ML-r2SCAN gives tetragonal Y$_2$NbWSi$_2$ in P-4m2, tetragonal a resistivity–mean free path product (ρλ) of 22.0 ×10⁻¹⁶ Ω m². ML-r2SCAN gives Va$_\text{Ga}$ (q = 0) in orthorhombic ScAuGa$_2$ in Cmcm, orthorhombic (Ga-rich) a formation energy before relaxation of 1.17 eV. ML-HSE06 predicts that monoclinic BaWSO$_5$F$_2$ in P2$_1$/c, monoclinic has a predicted minimum direct band gap with spin-orbit coupling of 3.86 eV. ML-r2SCAN gives Ti4Ru3Rh in I4/mmm a r.m.s. Fermi speed of 4.59 ×10⁵ m/s. ML-r2SCAN+rVV10 gives orthorhombic KNaPdTe$_2$ in Cmc2$_1$, orthorhombic a volume per atom of 29.6 Å3/atom. ML-r2SCAN gives rhombohedral K$_8$PtW$_2$S$_3$O$_{10}$ in R3m, rhombohedral (300 K) a frequency below which phonons contribute 90% of κ$_L$ of 98 1/cm. ML-r2SCAN gives orthorhombic SrSeO$_4$ (strontium selenate) in Pnma, orthorhombic a dE_g/dP of 43 meV/GPa. ML-r2SCAN+rVV10 gives Al(111) on LiYF4(101) (scheelite structure) an interfacial spacing d of 2.09 angstrom.